Machine-learning estimates, not calculations

formula; method; remark; work of separation (WoS) [J m-2]
Fd-3m ZrW2(100) on Fm-3m Rb2S(110); ML-estimated r2SCAN+rVV10; this method failed a lab check: work of separation; 1.5
Fd-3m LaPt2(110)/Pm-3m potassium magnesium fluoride (110) interface; ML-estimated r2SCAN+rVV10; this method failed a lab check: work of separation; 0.96